These calculated values have been blurred a little, so none is exact

Q: What does approximate HSE06 give for a single Be atom replacing Ga as a nearest neighbour of a vacant Ga site in In0.5Ga0.5As, with In and Ga in alternate (001) planes (the real alloy is mostly random) (remark: Be_Ga–v_Ga(-1) can rearrange into a lower defect; Be_Ga–v_Ga can rearrange into a lower defect; v_Ga can rearrange into a lower defect)?
A: The association energy for Be_Ga(-1) + v_Ga(-1) + h⁺ → Be_Ga–v_Ga(-1) is 0.04 eV.

Q: What does approximate HSE06 give for C on O's site next to Hf on Si's site in alpha-quartz SiO2 (remark: C_O–Hf_Si(+4) can rearrange into a lower defect; C_O–Hf_Si(+4) has rearranged away from the named sites; C_O–Hf_Si(+4) may not be converged; the host may rearrange around C_O–Hf_Si(+4))?
A: The defect-pair binding energy for C_O(+2) + Hf_Si(0) + 2 h⁺ → C_O–Hf_Si(+4) is 2.61 eV.

Task: estimate the approximate HSE06 result for S at a site normally held by O immediately neighbouring the Al_Hf substitutional defect in monoclinic HfO2 (remark: Al_Hf–S_O(+7) has rearranged away from the named sites; the host may rearrange around Al_Hf–S_O(+7); Al_Hf–S_O(+7) may not be converged; the host may rearrange around Al_Hf(+1); the host may rearrange around S_O(+6); S_O(+6) may not be converged; a level of Al_Hf–S_O may be missing).
Answer: reaction energy gain for Al_Hf(+1) + S_O(+6) → Al_Hf–S_O(+7) 3.77 eV

Task: estimate the approximate HSE06 result for substitutional As on the Ga sublattice beside substitutional As on the Ga sublattice in zinc-blende GaAs.
Answer: binding energy of the complex formed via As_Ga(+1) + As_Ga(+2) → As_Ga–As_Ga(+3) -0.84 eV

Q: What does approximate HSE06 give for P replacing a Se atom beside N substituting for Se in bulk 2H-WSe2 (remark: N_Se–P_Se(-2) has its parts in two layers)?
A: The binding energy (positive if they attract) (Fermi level at mid-gap) is -0.11 eV.

Task: estimate the approximate HSE06 result for substitutional carbon on the silicon sublattice beside substitutional arsenic on the silicon sublattice in 4H-SiC [P63mc].
Answer: binding energy (positive if they attract) (between neutral defects) -0.16 eV

Q: What does approximate HSE06 give for a nearest-neighbor pair of a vacant S site and Nb in place of one Mo atom in molybdenite (MoS2) [P63/mmc]?
A: The binding energy (positive if they attract) (Nb_Mo(-1) + v_S(0) → Nb_Mo–v_S(-1)) is -0.02 eV.

Q: What does approximate HSE06 give for Be on B's site next to Mg on B's site in zinc-blende BN?
A: The binding energy (positive if they attract) (Be_B(-1) + Mg_B(+1) → Be_B–Mg_B(0)) is 0.6 eV.

Q: What does approximate HSE06 give for a complex of Ca substituting for Zr and La in place of one Zr atom in baddeleyite (ZrO2)?
A: The binding energy evaluated at the conduction band's bottom is -0.57 eV.

Task: estimate the approximate HSE06 result for an arsenic vacancy beside a vacancy on the aluminum site in zinc-blende AlAs (remark: v_Al can rearrange into a lower defect).
Answer: neutral binding energy 3 eV

Q: What does approximate HSE06 give for a single Cd atom replacing In adjacent to the H interstitial in zinc-blende InP?
A: The binding energy (positive if they attract) (Fermi level at the conduction band's bottom) is 0.93 eV.

Q: What does approximate HSE06 give for the nearest-neighbour pair of Sn at a site normally held by Ga and Ti occupying one Ga site in beta-Ga2O3 [C2/m]?
A: The binding energy (Fermi level at the conduction band's bottom) is -0.23 eV.